Cd₆Si₂P (space group P-62m); ML-r2SCAN; interband part of Im ε(ω) at a photon energy of 1.25 eV: 19.5
La2RhN10 (space group Pbam); ML-r2SCAN; interband part of Im ε(ω) at a photon energy of 1.25 eV: 9.8
HfZrNb6 (space group C2/m); ML-r2SCAN; interband part of Im ε(ω) at a photon energy of 1.25 eV: 24.3
LaRhSbGa (space group P4/nmm); ML-r2SCAN; interband part of Im ε(ω) at a photon energy of 1.25 eV: 23.3
Pr₄Zn₂Ga₁₀Ni (space group I4); ML-r2SCAN; interband part of Im ε(ω) at a photon energy of 1.25 eV: 37.2
La₃ZnRu₂ (space group P4/mmm); ML-r2SCAN; interband part of Im ε(ω) at a photon energy of 1.25 eV: 34.1
Sc₂VAl₆ (space group P6/mmm); ML-r2SCAN; interband part of Im ε(ω) at a photon energy of 1.25 eV: 27.8
ScPd₈Ir₂ (space group C2/m); ML-r2SCAN; interband part of Im ε(ω) at a photon energy of 1.25 eV: 47.3
W₅ReSi₁₂ (space group Cmmm); ML-r2SCAN; interband part of Im ε(ω) at a photon energy of 1.25 eV: 6.1
LaCo2IrB (space group P4/mmm); ML-r2SCAN; interband part of Im ε(ω) at a photon energy of 1.25 eV: 22.8
LaPtAl₅ (space group P4/mmm); ML-r2SCAN; interband part of Im ε(ω) at a photon energy of 1.25 eV: 20.5
Hf₆Zn₇ (space group R-3m); ML-r2SCAN; interband part of Im ε(ω) at a photon energy of 1.25 eV: 33.0
Co₂Fe₃Sb (space group P6₃/mmc); ML-r2SCAN; interband part of Im ε(ω) at a photon energy of 1.25 eV: 30.0
Mn₂₂Al₂₁In₅Si₁₄Rh₁₃ (space group Amm2); ML-r2SCAN; interband part of Im ε(ω) at a photon energy of 1.25 eV: 26.4
BaInGa2Al (space group I-4m2); ML-r2SCAN; interband part of Im ε(ω) at a photon energy of 1.25 eV: 24.6
Ti₂Ga₃ (space group P4/m); ML-r2SCAN; interband part of Im ε(ω) at a photon energy of 1.25 eV: 26.3
Al12CuSn3 (space group P4/mmm); ML-r2SCAN; interband part of Im ε(ω) at a photon energy of 1.25 eV: 54.9
Rh₃Pt₂ (space group Ibam); ML-r2SCAN; interband part of Im ε(ω) at a photon energy of 1.25 eV: 46.9
Ca₅Cu₂Bi₃Rh₂ (space group P2/m); ML-r2SCAN; interband part of Im ε(ω) at a photon energy of 1.25 eV: 16.8
Y₂PdAu (space group P4/mmm); ML-r2SCAN; interband part of Im ε(ω) at a photon energy of 1.25 eV: 7.9
IrAl4 (space group Cm); ML-r2SCAN; interband part of Im ε(ω) at a photon energy of 1.25 eV: 26.8
BaFeAs (space group I4₁md); ML-r2SCAN+rVV10; interband part of Im ε(ω) at a photon energy of 1.25 eV: 10.9
Ba3Ir4Sn4 (space group I-43m); ML-r2SCAN; interband part of Im ε(ω) at a photon energy of 1.25 eV: 16.3
Sn₂IrO₆ (space group Pmma); ML-r2SCAN; interband part of Im ε(ω) at a photon energy of 1.25 eV: 3.10